Estimated by a model fitted to DFT

estimated HSE06 run on diamond cubic Si, complex of Si at an interstitial site and interstitial C at nearest-neighbour separation finished: binding energy (positive if they attract) (C_i(0) + Si_i(+1) → C_i–Si_i(+1)) = 3.22 eV
estimated HSE06 run on monoclinic HfO2 [P21/c], complex of an Y_Hf substitution and a beryllium interstitial finished: pair binding energy (Y_Hf(-1) + Be_i(0) → Y_Hf–Be_i(-1)) = 0.16 eV